Estimated by a model fitted to DFT

With estimated r²SCAN+rVV10, we obtain for B2 VTc (110) on top of β-WP2 (010) a work of separation of 3.22 J/m². With estimated r²SCAN+rVV10, we obtain for cubic HfRu (110) on top of cubic LuMg (100) a work of separation of 3.06 J/m². Calculations on B20 PdGa (111) on top of cubic PrB6 (111) with estimated r²SCAN+rVV10 yield a work of separation of 2.06 J/m². Calculations on hexagonal Hf (0001) on top of cubic HfN (100) with estimated r²SCAN+rVV10 yield a work of separation of 2.94 J/m². With estimated r²SCAN+rVV10, we obtain for Pm-3n V3Sb(100) on Pm-3m PrMg(100) a work of separation of 2.56 J/m². Calculations on P21/m ZrTe3(001) on P6422 TaSi2(10-10) with estimated r²SCAN+rVV10 yield a work of separation of 1.42 J/m². Calculations on rhombohedral KTbS2 (0001) on top of cubic ZnSe (110) with estimated r²SCAN+rVV10 yield a work of separation of 0.24 J/m². With estimated r²SCAN+rVV10, we obtain for Zr(0001) on TiSi(001) (FeB structure) (remark: this method has passed no lab check, and failed one on pairs that react) a work of separation of 3.38 J/m². With estimated r²SCAN+rVV10, we obtain for orthorhombic Cr3C2 (001) on top of monoclinic Co2Al9 (001) a work of separation of 3.94 J/m². With estimated r²SCAN+rVV10, we obtain for tetragonal MnIr (110) on top of orthorhombic Cu2SnTe3 (101) a work of separation of 2.33 J/m². Calculations on cubic ZrB12 (110) on top of cubic LaNi2 (110) with estimated r²SCAN+rVV10 yield a work of separation of 4.41 J/m². With estimated r²SCAN+rVV10, we obtain for β-PbF2 (110) on top of tetragonal PrOBr (001) a work of separation of 0.26 J/m².